Neural-network predictions for materials that may not exist (not first-principles results).

CaCu2Si3Pd2 (P4/mmm)
functional: ML-r²SCAN
direction-averaged coefficient of linear thermal expansion (CLTE) at room temperature: 13.9 ×10⁻⁶ K⁻¹

two-layer Nb2AgSe4 slab
functional: ML-r2SCAN+rVV10
remark: this method failed a lab check
work of adhesion (Wad): 0.413 J m⁻²

Ba4Ta2FeAgRh (I-4m2)
functional: ML-r²SCAN
predicted band gap Eg: 0.00 eV

amorphous Zn0.65In0.25Ta0.1Ox
functional: ML-r2SCAN+rVV10
remark: a learned potential made the glass
ρ: 6.44 g cm⁻³

Zr5TiZn6 (I-4)
functional: ML-r²SCAN
electrical resistivity at 300 K: 70 μΩ cm

Rb3Li2O4 (P21/m)
functional: ML-r2SCAN+U
CBM effective mass: 9.0 m_0

SnS monolayer in contact with TiN(110)
functional: ML-r2SCAN+rVV10 with HSE06 band edges
remark: this method failed a lab check
Ec − EF at the interface: 1.05 eV

Sr5Si3/GaN(000-1) contact
functional: ML-r2SCAN with HSE06 band edges
remark: this method failed a lab check
Ec − EF at the interface: 1.44 eV